formula & symmetry & functional & result \\
\hline
Pb6Ir2Na3F23 & P-1, triclinic & ML-r2SCAN & predicted minimum direct band gap 0.58 eV \\
Mg2Ho & Fd-3m, cubic & ML-r2SCAN & position of the lowest plasmon resonance 11.4 eV \\